Rough figures, taken from calculations and perturbed at random

GaN (P63mc), -2 state of substitutional Ti on the Ga sublattice diffusing with a Ga vacancy, wurtzite / approximate HSE06 / migration barrier (within the (0 0 1) plane): 2.64 eV